Surrogate-model predictions for known or invented materials (not calculations).

- a-HfO₂ covered by largely disordered Y₃Mo, interfacial oxygen 2 nm⁻²: ML-r2SCAN (remark: a learned potential made the glass) unrelaxed work of adhesion 4.07 J/m^2